## La2Pt4GaSi3 (P-4m2)
ML-r2SCAN results
imaginary dielectric function ε2 (interband only) at 0.5 eV: 66

## Mg10Zr3V12Zn5 (P4/mmm)
ML-r2SCAN results
plasmonic quality factor −ε1/ε2 at 633 nm: 0.11

## SrCaMg2 (Cmme)
ML-r2SCAN+rVV10 results
imaginary dielectric function ε2 (interband only) at 3 eV: 4.62

## Tl2Cu2SrS4 (Ibam)
ML-r2SCAN shifted to the HSE06 gap results
zero-frequency electronic refractive index: 2.98

## LiMn7Fe7Co28Sn3 (Pmma)
ML-r2SCAN results
Young's modulus: 233 GPa

## LaAl2Si2 (I4/mmm)
ML-r2SCAN results
lowest plasmon energy: 14.6 eV

## ScCoBN (P4/nmm)
ML-LDA results
net magnetization: 0.036 T

## Cs2SrTe4 (I4/mmm)
ML-r2SCAN+U shifted to the HSE06 gap results
refractive index at a wavelength of 589 nm: 2.75